Surrogate-model predictions for known or invented materials (not simulated directly)

ML-r2SCAN meta-GGA predicts that Al3LuO6 (P21/c) has a static ε_r of 14.
ML-r2SCAN+rVV10 with HSE06 band edges gives a substitutional La impurity at the Ba site in Bi2Ba4O (I4mm) (remark: further charges may be stable) a (+/0) level relative to the valence band maximum of 1.1 eV.
ML-r2SCAN+rVV10 predicts that amorphous Sb3Te79Ge18 (remark: a learned potential made the glass) has a volumetric mass density of 5.5 g/cm^3.
ML-r2SCAN meta-GGA predicts that CuLi3O2 (Ibam) has a formation energy of -1.6 eV/atom.